Learned estimates of DFT results (not first-principles results).

* Ta3AlC2(0001)/hexagonal MoS2(0001) interface, coincidence cell 2: ML-r2SCAN+rVV10 with HSE06 band edges (remark: this method failed a lab check) n-SBH 0.60 eV
* C2/m TaSb2(001) on R-3c InF3(10-14): ML-r2SCAN+rVV10 with HSE06 band edges (remark: this method failed a lab check) n-SBH 0.65 eV
* Fddd TiSi2(111) on C2/c VS4(11-1): ML-r2SCAN+rVV10 with HSE06 band edges (remark: this method failed a lab check) n-SBH 1.02 eV
* Zr2Si(101)/YF3(010) interface: ML-r2SCAN+rVV10 with HSE06 band edges (remark: this method failed a lab check) n-SBH 2.72 eV
* Fm-3m TbAs(100) on P21/c Ba2TiO4(001): ML-r2SCAN+rVV10 with HSE06 band edges (remark: this method failed a lab check; 4f levels left out) n-SBH 2.55 eV
* Fm-3m TaN(100) on Pnma NaMgF3(010): ML-r2SCAN+rVV10 with HSE06 band edges (remark: this method failed a lab check) n-SBH 1.82 eV
* Cmcm ZrTe5(021) on P2/c InNbO4(110): ML-r2SCAN+rVV10 with HSE06 band edges (remark: this method failed a lab check) n-SBH 1.36 eV
* Co2AlSi2(11-20)/BaO2(001) interface: ML-r2SCAN+rVV10 with HSE06 band edges (remark: this method failed a lab check) n-SBH 2.88 eV
* Lu(10-10)/InF3(01-12) interface, coincidence cell 2: ML-r2SCAN+rVV10 with HSE06 band edges (remark: this method failed a lab check) n-SBH 0.00 eV
* C2/m NbTe2(20-1) on F-43m HoNiSb(100): ML-r2SCAN+rVV10 with HSE06 band edges (remark: this method failed a lab check; 4f levels left out) n-SBH 0.28 eV
* Al(100)/tetragonal GeO2(101) interface, coincidence cell 3: ML-r2SCAN+rVV10 with HSE06 band edges (remark: this method failed a lab check) n-SBH 0.15 eV
* V2AlC(0001)/TeO2(101) interface: ML-r2SCAN+rVV10 with HSE06 band edges (remark: this method failed a lab check) n-SBH 1.68 eV
* P63/mmc Ru(0001) on F-43m GaSb(100), fit 2: ML-r2SCAN+rVV10 with HSE06 band edges (remark: this method failed a lab check) n-SBH 0.60 eV
* Ru(10-10)/HfSe2(0001) interface: ML-r2SCAN+rVV10 with HSE06 band edges (remark: this method failed a lab check) n-SBH 0.18 eV
* I4/m Zr5Te4(100) on Fd-3m ZnCr2O4(100): ML-r2SCAN+rVV10 with HSE06 band edges (remark: this method failed a lab check) n-SBH 1.66 eV
* LuS(100)/Ba3As14(001) interface: ML-r2SCAN+rVV10 with HSE06 band edges (remark: this method failed a lab check) n-SBH 0.75 eV
* I4/mmm ZrAl3(001) on Fm-3m BaSe(100): ML-r2SCAN+rVV10 with HSE06 band edges (remark: this method failed a lab check) n-SBH 0.45 eV
* Ta5N6(0001)/LaLuO3(100) interface: ML-r2SCAN+rVV10 with HSE06 band edges (remark: this method failed a lab check) n-SBH 2.33 eV
* Th(110)/ferroelectric orthorhombic HfO2(210) interface: ML-r2SCAN+rVV10 with HSE06 band edges (remark: this method failed a lab check) n-SBH 1.35 eV
* TiRe(111)/Cu2CdSnTe4(001) interface: ML-r2SCAN+rVV10 with HSE06 band edges (remark: this method failed a lab check) n-SBH 0.25 eV
* Bi(01-12)/tetragonal ZrO2(001) interface: ML-r2SCAN+rVV10 with HSE06 band edges (remark: this method failed a lab check) n-SBH 1.22 eV
* R-3m Bi4Se3(0001) on I4/mmm Ca4As2O(001): ML-r2SCAN+rVV10 with HSE06 band edges (remark: this method failed a lab check) n-SBH 1.36 eV
* Co2MnSi(110)/CdTe(100) interface: ML-r2SCAN+rVV10 with HSE06 band edges (remark: this method failed a lab check) n-SBH 0.51 eV
* ZrNi3(0001)/RbNdSe2(10-14) interface, coincidence cell 2: ML-r2SCAN+rVV10 with HSE06 band edges (remark: this method failed a lab check; 4f levels left out) n-SBH 0.50 eV